These calculated values have been blurred a little, so none is exact.

The energy of segregation to the interface from within Si0.5Ge0.5 for the Si0.5Ge0.5/Si(001) heterojunction with O incorporated interstitially at the interface (0.84×10¹⁴ per cm²) (remark: the alloy is an ordered stand-in), according to approximate DFT (r2SCAN), is about 0.0 eV.
Using approximate DFT (r2SCAN), we find that the energy of segregation to the interface from within In0.5Ga0.5As for an interfacial Si impurity occupying the Al, Ga or In site in the In0.5Al0.5As-on-In0.5Ga0.5As(001) heterostructure (1.44×10¹⁴ per cm²) is about -0.02 eV.
We consider S substituting for As or P at the In0.5Ga0.5P/GaAs(001) interface (1.56×10¹⁴ per cm²), for which the approximate DFT (r2SCAN) energy of segregation to the interface from within In0.5Ga0.5P is 0.05 eV.
Approximate DFT (r2SCAN) energy of segregation to the interface from within Si0.5Ge0.5 for O as an interstitial at the interface of Si0.5Ge0.5 on Si(001) (1.69×10¹⁴ per cm²) (remark: the alloy is an ordered stand-in): about 0.0 eV.
With exchange and correlation described by approximate DFT (r2SCAN), the E_seg (from bulk Ge) for the GaAs/Ge(001) heterojunction with S replacing an interfacial Ge atom (0.78×10¹⁴ per cm²) is -0.73 eV.
The short answer is that the approximate DFT (r2SCAN) E_seg (from bulk Ge) for the Ge/Si(001) heterojunction with Te on an interfacial Ge or Si site (0.84×10¹⁴ per cm²) is -0.14 eV.
Modelling the Si0.75Ge0.25/Si(001) heterojunction with O incorporated interstitially at the interface (1.69×10¹⁴ per cm²) (remark: the alloy is an ordered stand-in; a nearly equal site gives another shift) with approximate DFT (r2SCAN), one finds that the energy of segregation to the interface from within Si0.75Ge0.25 is about 0.05 eV.
The approximate DFT (r2SCAN) result for the energy of segregation to the interface from within Si0.25Ge0.75 of interstitial H at the Ge/Si0.25Ge0.75(001) interface (1.59×10¹⁴ per cm²) (remark: the alloy is an ordered stand-in) is about 0.11 eV.
Within the approximate DFT (r2SCAN) approximation, the energy of segregation to the interface from within Al0.25Ga0.75N for Sn substituting for Al or Ga at the Al0.25Ga0.75N/GaN(0001) interface (0.95×10¹⁴ per cm²) takes the value -0.08 eV.
